NaTa4Sb2 (I4/mmm), (101) surface / ML-r2SCAN+rVV10 / work function φ: 3.7 eV
InZr2S (P42/n), (110) surface / ML-r²SCAN / work function φ: 3.6 eV
LaIr2C2(001) slab (Fddd) / ML-r²SCAN / work function φ: 3.2 eV
Hf5TiC6(104) slab (P4/mmm) / ML-r²SCAN / work function φ: 4.2 eV